# Neural-network predictions for materials that may not exist (not calculations)

With ML-r2SCAN+rVV10, we obtain for cubic BeS(110) covered by tetragonal Ba$_{2}$HfS$_{4}$(001) (remark: this method failed a lab check) a W$_{sep}$ of 0.43 J m⁻².
With ML-r2SCAN+rVV10, we obtain for rhombohedral BiAlO$_{3}$(11$\bar{2}$0) covered by trigonal Sc$_{2}$C(01$\bar{1}$1) (remark: this method failed a lab check) a W$_{sep}$ of 3.41 J m⁻².
Calculations on tetragonal CuGaSe$_{2}$(101) covered by orthorhombic MgSiN$_{2}$(010) with ML-r2SCAN+rVV10 (remark: this method failed a lab check) yield a W$_{sep}$ of 0.84 J m⁻².
With ML-r2SCAN+rVV10, we obtain for cubic MgAg(110) covered by hexagonal Ti(10$\bar{1}$1), coincidence cell 4 (remark: this method failed a lab check) a W$_{sep}$ of 2.76 J m⁻².
Calculations on cubic BeSe(110) covered by orthorhombic Sc$_{2}$S$_{3}$(001) with ML-r2SCAN+rVV10 (remark: this method failed a lab check) yield a W$_{sep}$ of 0.73 J m⁻².
Calculations on orthorhombic CaH$_{2}$(011) covered by hexagonal NdGa$_{2}$(10$\bar{1}$1) with ML-r2SCAN+rVV10 (remark: this method failed a lab check) yield a W$_{sep}$ of 1.07 J m⁻².
With ML-r2SCAN+rVV10, we obtain for P-3m1 MgO2H2(0001) on F-43m InP(110), fit 3 (remark: this method failed a lab check) a W$_{sep}$ of 0.22 J m⁻².
With ML-r2SCAN+rVV10, we obtain for hexagonal Ti$_{5}$Si$_{3}$(10$\bar{1}$1) covered by cubic Ir(111) (remark: this method failed a lab check) a W$_{sep}$ of 5.45 J m⁻².
With ML-r2SCAN+rVV10, we obtain for orthorhombic ZrSi(010) covered by orthorhombic Au$_{2}$O$_{3}$(010) (remark: this method failed a lab check) a W$_{sep}$ of 5.36 J m⁻².
Calculations on chalcopyrite AgGaTe$_{2}$(101) covered by half-Heusler YNiSb(100) with ML-r2SCAN+rVV10 (remark: this method failed a lab check) yield a W$_{sep}$ of 1.39 J m⁻².
With ML-r2SCAN+rVV10, we obtain for Fm-3m CaF2(111) on Pm-3m SrTiO3(100) (remark: this method failed a lab check) a W$_{sep}$ of 0.80 J m⁻².
Calculations on TiO$_{2}$(101) [I4$_{1}$/amd] covered by rhombohedral RbDyO$_{2}$(10$\bar{1}$4) with ML-r2SCAN+rVV10 (remark: this method failed a lab check) yield a W$_{sep}$ of 1.04 J m⁻².